# Neural-network predictions for possibly hypothetical materials (not calculations)

When Ra$_{7}$Y$_{19}$Sb$_{18}$Te$_{7}$S (space group P$\bar{6}$m2, hexagonal) is calculated with ML-r2SCAN meta-GGA, the mean atomic volume is 33 Å^3/atom.
When Mg3Be2CdSe3S3 (space group Pna21) is calculated with ML-r2SCAN+rVV10, the mean atomic volume is 21 Å^3/atom.
We ran ML-HSE06 hybrid DFT on Mg$_{2}$BiIrO$_{6}$ (space group C2/c, monoclinic) and found that its mean atomic volume is 12 Å^3/atom.
We ran ML-r2SCAN+U on NaMn$_{2}$FeO$_{4}$ (space group Pmn2$_{1}$, orthorhombic) and found that its mean atomic volume is 13 Å^3/atom.